Ca₂CeCu₂S₅ (calcium cerium copper sulfide) in No. 57 was studied in ML-r2SCAN, where its electron effective mass m* equals 26.2 mₑ.